A fitted model's guesses for known or invented materials (not calculations).

[ML-r²SCAN with HSE06's shift] a-As3Sb49Se48 (remark: a learned potential made the glass; this method failed a lab check): predicted Tauc gap = 0.85 eV
[ML-r²SCAN with HSE06's shift] a-Ga6Ge22Sb48Se24 (remark: a learned potential made the glass; this method failed a lab check): predicted Tauc gap = 0.29 eV
[ML-r²SCAN with HSE06's shift] amorphous Sb19Te43Se38 (remark: a learned potential made the glass; this method failed a lab check): predicted Tauc gap = 0.73 eV
[ML-r²SCAN with HSE06's shift] a-P0.39Si0.37Ba0.24O1.955 (remark: a learned potential made the glass; this method failed a lab check): predicted Tauc gap = 6.96 eV
[ML-r²SCAN with HSE06's shift] a-Si0.51Bi0.38Hf0.11O1.81 (remark: a learned potential made the glass; this method failed a lab check): predicted Tauc gap = 4.28 eV
[ML-r²SCAN with HSE06's shift] a-As19Ge30S51 (remark: a learned potential made the glass; this method failed a lab check): predicted Tauc gap = 1.71 eV
[ML-r²SCAN with HSE06's shift] a-Ge10S30Se43Si17 (remark: a learned potential made the glass; this method failed a lab check): predicted Tauc gap = 2.03 eV
[ML-r²SCAN with HSE06's shift] a-Ge3S7Si42Te48 (remark: a learned potential made the glass; this method failed a lab check): predicted Tauc gap = 1.23 eV
[ML-r²SCAN with HSE06's shift] amorphous Nb87Hf13 oxide (remark: a learned potential made the glass; this method failed a lab check): predicted Tauc gap = 4.19 eV
[ML-r²SCAN with HSE06's shift] amorphous In18Te40Se42 (remark: a learned potential made the glass; this method failed a lab check): predicted Tauc gap = 0.79 eV
[ML-r²SCAN with HSE06's shift] a-Hf0.42Zn0.28Ta0.18Zr0.12O1.81 (remark: a learned potential made the glass; this method failed a lab check): predicted Tauc gap = 4.92 eV
[ML-r²SCAN with HSE06's shift] a-Si0.61Al0.22Mg0.1B0.07O1.755 (remark: a learned potential made the glass; this method failed a lab check): predicted Tauc gap = 6.69 eV
[ML-r²SCAN with HSE06's shift] a-Zr0.46Hf0.34Y0.18Ti0.02O1.91 (remark: a learned potential made the glass; this method failed a lab check): predicted Tauc gap = 4.99 eV
[ML-r²SCAN with HSE06's shift] amorphous Zr56Si44 oxide (remark: a learned potential made the glass; this method failed a lab check): predicted Tauc gap = 5.47 eV
[ML-r²SCAN with HSE06's shift] a-Lu20Se76Si4 (remark: a learned potential made the glass; this method failed a lab check): predicted Tauc gap = 1.72 eV
[ML-r²SCAN with HSE06's shift] amorphous Al46Zr31Ge14Ti9 oxide (remark: a learned potential made the glass; this method failed a lab check): predicted Tauc gap = 4.59 eV
[ML-r²SCAN with HSE06's shift] a-Si0.72P0.17Al0.11O2.03 (remark: a learned potential made the glass; this method failed a lab check): predicted Tauc gap = 7.57 eV
[ML-r²SCAN with HSE06's shift] a-Ge40La15S40Se5 (remark: a learned potential made the glass; this method failed a lab check): predicted Tauc gap = 1.24 eV
[ML-r²SCAN with HSE06's shift] a-Ba0.63Hf0.37OxNy (N/(N+O) = 0.23) (remark: a learned potential made the glass; this method failed a lab check): predicted Tauc gap = 3.27 eV
[ML-r²SCAN with HSE06's shift] a-Ga4Sb86Te10 (remark: a learned potential made the glass; this method failed a lab check): predicted Tauc gap = 0.27 eV
[ML-r²SCAN with HSE06's shift] a-Ge41In5Te54 (remark: a learned potential made the glass; this method failed a lab check): predicted Tauc gap = 0.38 eV
[ML-r²SCAN with HSE06's shift] a-Hf0.46Sn0.26Si0.2Al0.08O1.96 (remark: a learned potential made the glass; this method failed a lab check): predicted Tauc gap = 4.43 eV
[ML-r²SCAN with HSE06's shift] a-Hf0.52Sc0.48OxNy (N/(N+O) = 0.39) (remark: a learned potential made the glass; this method failed a lab check): predicted Tauc gap = 3.44 eV
[ML-r²SCAN with HSE06's shift] a-Si0.53Ca0.41Mg0.06O1.53 (remark: a learned potential made the glass; this method failed a lab check): predicted Tauc gap = 6.33 eV